{"formula": "a-Si22.7B10.5Mg2.9O64", "xc": "ML-r2SCAN+rVV10", "remark": "a learned potential made the glass", "density [g/cm³]": 2.2}
{"formula": "V3Si contact to ZnTe(001)", "xc": "ML-r2SCAN meta-GGA", "interface energy [J/m²]": 1.3}
{"formula": "baria", "sg": "P63/mmc, no. 194", "case": "C_O defect", "xc": "ML-DD-RSH-CAM", "remark": "further charges may be stable", "transition level above valence band (0/-1) [eV]": 3.8}
{"formula": "KSb0.25Nb0.75O3–Ca0.5Sr0.5ZrO3 heterointerface, pseudomorphic on YInO3(001)", "xc": "an ML model of a dielectric-dependent hybrid + spin-orbit coupling", "remark": "this method failed a lab check", "electron barrier from the first layer into the second [eV]": 2.6}
{"formula": "BaPt3Ga5", "sg": "Cmcm", "xc": "ML-r2SCAN meta-GGA", "formation energy [eV/atom]": -0.8}
{"formula": "BeCrAs2S6", "sg": "C2/m, no. 12", "xc": "ML-r2SCAN+rVV10", "formation energy [eV/atom]": -0.5}
{"formula": "Mg0.375Zn0.625S–Ge0.34375Si0.65625 heterointerface, pseudomorphic on GaAs(110)", "xc": "ML-HSE06 + spin-orbit coupling", "remark": "this method failed a lab check", "electron barrier from the first layer into the second [eV]": -0.2}
{"formula": "amorphous Al52Co36Hf12 oxide", "xc": "ML-r2SCAN+rVV10", "remark": "a learned potential made the glass", "density [g/cm³]": 5.0}
{"formula": "Ta2Pd3Se8", "sg": "Pbam", "case": "Tb on Pd's site", "xc": "ML-HSE06 hybrid DFT", "remark": "further charges may be stable; 4f levels left out", "transition level above valence band (+1/0) [eV]": 0.9}
{"formula": "Hf2TaMn2AsC3", "sg": "P1, no. 1", "xc": "ML-GGA-PBEsol", "shear modulus [GPa]": 121}
{"formula": "a-Zr0.9Gd0.1O1.95 in contact with 4H-SiC", "xc": "ML-r2SCAN with hybrid band edges", "remark": "a learned potential made the glass; this method failed a lab check", "electron barrier [eV]": 0.3}
{"formula": "amorphous SiO2/HfO2 with an oxide layer of 50% Lu and 50% Te", "xc": "ML-r2SCAN meta-GGA", "remark": "a learned potential made the glass; this method failed a lab check; the HfO2 is largely crystalline", "threshold shift [V]": -0.44}